Output of a DFT surrogate for real and hypothetical materials (not simulated directly):

We ran ML-HSE06 with spin–orbit coupling on the In0.1875Al0.25Ga0.5625As–AlP0.6875As0.3125 heterointerface grown on GaAs(001) (remark: this method failed a lab check) and found that its hole barrier from the first layer into the second is 0.73 eV. When NaBeAsO4 in I-4 is calculated with ML-DFT (r2SCAN), the estimated band gap is 5.25 eV. When amorphous Se48Ge41Si11 is calculated with ML-r2SCAN+rVV10 (remark: a learned potential made the glass), the Young's modulus is 31.1 GPa. When amorphous Si0.53Ti0.47O1.06N0.62 is calculated with ML-hybrid DFT (HSE06) (remark: a learned potential made the glass), the estimated gap with tail states is 2.89 eV.